Please note that all values here are machine-learned estimates of the indicated method's results, not actual calculations or measurements. Some random noise has been added.

For the binding energy (positive if they attract) (between neutral defects) for Sb<sub>O</sub>-Cr<sub>i</sub> in HfO<sub>4</sub>Zr (Pc, ordered alloy structure), the ML-estimated HSE value is 3.2 eV.
In the case of Li on Ge's site next to interstitial Cu in diamond-cubic Ge (Fd-3m), the pairing energy (> 0 is attractive) for neutral pair from neutral constituents from ML-estimated HSE is 1.8 eV.
When Be substituting for Si placed at the Sr-on-Si(100) interface (remark: an idealized interface) is treated with ML-estimated r²SCAN, the segregation energy per atom (most stable interface position minus a position inside the semiconductor) is -1.4 eV.
Here the interface segregation energy (lowest-energy interface site minus semiconductor bulk site) for the Mo₃Ge/Si(100) heterointerface hosting the As-on-Si substitution (remark: an idealized interface) is given by ML-estimated r²SCAN as -0.7 eV.
In this work, the energy of segregation (dopant at the optimal interface site minus dopant in the semiconductor) for an interstitial Ag atom located at the Si(100)/Sc boundary (remark: an idealized interface) at the ML-estimated r²SCAN level is about -2.7 eV.
In ML-estimated HSE, the binding energy for neutral defects (positive = bound) associated with the (Ru_Ge–Mn_i) defect complex in zincblende SiGe (F-43m, No. 216, an ordered alloy) is 1.72 eV.
In the case of chromium at an interstitial site neighboring iron at an interstitial site in Ge, the E_b for neutral pair from neutral constituents (isolated defects minus complex) from ML-estimated HSE is 1.67 eV.
ML-estimated HSE puts the binding energy of the added interstitial for a vacancy decorated with two Te on adjacent substitutional sites in α-germanium with Pd at an interstitial site attached (remark: all defects neutral) at 2.5 eV.
For the complex formed by a Nb-on-Sc substitution and an Au-on-Sc substitution in cubic Sc<sub>2</sub>O<sub>3</sub>, ML-estimated HSE gives the binding energy E<sub>b</sub> (positive means attraction) for neutral pair from neutral constituents as 4.7 eV.
Applied to a Ti substitutional neighboring vanadium in an interstitial position in α-Ge, ML-estimated HSE gives the association energy (positive if bound) for neutral pair from neutral constituents as 1.5 eV.
